Neural-network predictions for materials that may not exist

ML-DFT-r2SCAN run on Ga2CS (I-42d), (110) surface, from the bulk band edges finished: EA = 3.47 eV
ML-r²SCAN+rVV10 shifted to the HSE06 gap run on Ti2Ge15H22C15N3 (P-1, #2) finished: absorption threshold for vertical transitions at α = 1 μm⁻¹ = 2.03 eV